formula & space group & case & functional & remark & result \\
\hline
NiMnTi2O6 & Cm & - & ML-r2SCAN+U shifted to the HSE06 gap & - & n$_{∞}$ 2.24 \\
Sn$_{7}$Ga$_{17}$La$_{14}$ & No. 11 & - & ML-r2SCAN & - & imaginary part of the dielectric constant due to interband transitions at 1 eV 32.3 \\
Li(100)/TmTl(110) & - & - & ML-r2SCAN+rVV10 & - & contact potential difference V$_{CPD}$ -0.79 eV \\
Zn2SnGeAs4 & I-4 & at 300 K & ML-r2SCAN & - & percent 4-phonon contribution to τ⁻¹ of heat-carrying phonons 9.1 \\
NbRh$_{2}$C$_{2}$ & No. 15 & - & ML-r2SCAN & - & mass density 8.88 g/cm³ \\
VTlMg$_{2}$O$_{6}$ & No. 12 & - & ML-r2SCAN & - & ν 0.338 \\
AlNi$_{2}$Mg$_{6}$ & No. 71 & - & ML-r2SCAN & - & bandwidth of hyperbolic dispersion 0.000 eV \\
Ca3MoO6 & R-3 & - & ML-r2SCAN & - & zero-point vibrational energy (ZPVE) 64.5 meV/atom \\
Pt$_{17}$RuNi$_{6}$Cd$_{2}$Zn$_{4}$ & No. 12 & - & ML-r2SCAN & - & reflectance at a wavelength of 450 nm 62.8 % \\
Ir$_{10}$Ni$_{7}$Zn$_{4}$Al$_{2}$ & No. 55 & - & ML-r2SCAN & - & cohesive energy E$_{c}$ 5.34 eV atom⁻¹ \\
SnMgAg$_{2}$Te$_{4}$ & No. 121 & - & ML-r2SCAN+rVV10 shifted to the HSE06 gap & - & direct absorption onset at α = 1 μm⁻¹ 0.85 eV \\
MoEuS$_{4}$ & No. 88 & - & ML-r2SCAN+U & - & saturation magnetization 0.584 T \\
NiZn$_{3}$ & No. 194 & neutral point defect $\mathrm{V_{Ni}}$, Ni-rich & ML-r2SCAN & - & formation energy without structural relaxation 0.95 eV \\
RhSi$_{5}$ & No. 182 & - & ML-r2SCAN & - & largest phonon band gap 5 1/cm \\
Ir2In5 & C2/c & - & ML-r2SCAN & - & σ$_{abs}$/V for a small spherical nanoparticle in water at λ = 700–1350 nm 4.66 μm²/μm³ \\
FeV$_{2}$P$_{3}$O$_{12}$ & No. 2 & - & ML-r2SCAN+U shifted to the HSE06 gap & - & n$_{∞}$ 2.05 \\
SnTi$_{2}$BaO$_{7}$ & No. 9 & point defect $\mathrm{Ti_{Sn}}$ & ML-r2SCAN with HSE06 band edges & further charges may be stable & transition level ε(1+/0) measured down from the CBM 3.39 eV \\
GeSe & No. 11 & - & ML-r2SCAN+rVV10 & - & Pugh's ratio B/G 1.39 \\
Cu2InAlTe4 & I-42m & - & ML-r2SCAN+rVV10 & - & frequency of the highest phonon mode 329 1/cm \\
HgAl$_{2}$As$_{3}$P & No. 18 & - & ML-r2SCAN + spin-orbit coupling & - & valence-band spin-splitting energy 4.67 meV \\
Ga$_{4}$Zn$_{6}$Sr$_{25}$ & No. 60 & - & ML-r2SCAN & - & Young's modulus of elasticity 27.7 GPa \\
NiMg$_{2}$ & No. 71 & - & ML-r2SCAN & - & spin polarization P of the electric current 30 % \\
Bi$_{4}$Sn$_{2}$AlRh & No. 121 & - & ML-r2SCAN+rVV10 & - & electronic density of states at the Fermi level N(E$_{F}$) 0.437 per eV per atom \\
WPbMoO6 & P42nm & - & ML-r2SCAN+U shifted to the HSE06 gap & - & n$_{⊥c}$ (λ = 589 nm) 2.87 \\